CaRuGe2 (space group Cmcm) / ML-r2SCANh / predicted band-gap energy: 0.0 eV